These calculated values have been blurred a little, so none is exact.

Applied to Mg in Au at 900 K, approximate DFT-r2SCAN gives the free energy of segregation to grain boundaries as about -0.2 eV.
In the case of the Ca–Ga complex (Ca_Al–Ga_Al) in alpha-Al₂O₃ (R-3c) (remark: some electrons of Ca_Al–Ga_Al(-3) may be the host's own; some electrons of Ga_Al(-2) may be the host's own), the binding energy (positive if they attract) (Fermi level at the conduction band's bottom) from approximate DFT-HSE06 is -0.78 eV.
According to approximate DFT-r2SCAN, the lowest energy found relative to the nearest pair (charge +1, 3.22 Å apart) for the Cl–La complex (Cl_O–La_Al) in alpha-Al₂O₃ equals 0.3 eV.
The approximate DFT-HSE06 value of the binding energy (positive if they attract) (between neutral defects) for C on P's site next to Cd on In's site in zinc-blende InP (F-43m) (remark: C_P–Cd_In can rearrange into a lower defect) is about -0.01 eV.
The short answer is that the approximate DFT-HSE06 segregation energy (from the interior of GaAs) for substitutional O on the As site at the In₀.₂₅Ga₀.₇₅As/GaAs(001) interface (1.56×10¹⁴ per cm²) is -0.3 eV.
As for Mo migration by the interstitial mechanism in In2O3 (Ia-3, bixbyite, charge +3, unpaired electrons: 3) (remark: At the lowest form or the saddle a carrier is only weakly bound, and spreads over much of the supercell), the migration barrier (in all three dimensions) with approximate DFT-HSE06 comes out at about 1.97 eV.
For the electron barrier from the first layer into the second of Si0.9375Sn0.0625/Si0.40625Ge0.59375 on Si(001), approximate HSE06+SOC yields about 0.45 eV.
The predicted binding energy (positive if they attract) (between neutral defects) for the W–H complex (W_Hf–Hᵢ) in monoclinic HfO₂ (P2₁/c), using approximate DFT-HSE06, is about 2.1 eV.
Result for C on O's site next to N on O's site in HfO2 (Pca21), approximate DFT-HSE06 level, metastable transition level above valence band (-2/-3): 3.86 eV.
With exchange and correlation described by approximate HSE06+SOC, the electron barrier from the first layer into the second for Ge/Hg₀.₀₆₂₅Zn₀.₅Cd₀.₄₃₇₅S on Ge(110) (remark: this method failed a lab check: barrier for electrons) is about -0.32 eV.
The approximate DFT-HSE06 data give the transition level above valence band (+1/0) for the C–F complex (C_Ga–Fᵢ) in GaN (remark: C_Ga–F_i can rearrange into a lower defect) as about 0.78 eV.
If approximate DFT-HSE06 is used for the H–H complex (Hᵢ–Hᵢ) in ZnO, the resulting transition level above valence band (+2/0) is about 2.6 eV.
This section concerns In interstitial migration in zinc-blende ZnS (q=+1), whose migration barrier (in all three dimensions) in approximate DFT-r2SCAN is 0.73 eV.
The value we adopt for the approximate PBE0 transition level above valence band (-1/-2) of C on N's site next to C on N's site in BN (F-43m) is about 2.67 eV.
Modelling monolayer WS2 on Rh(100) with approximate r2SCAN+rVV10, one finds that the unrelaxed work of separation is about 1.29 J/m².
